formula, space group, method, result
Co4GaMgV2, "P4/mmm, no. 123", ML-r2SCAN, imaginary part of the interband dielectric function at 3 eV 26
RhRuS, "R-3m, no. 166", ML-HSE06, R (below E_g) 0.38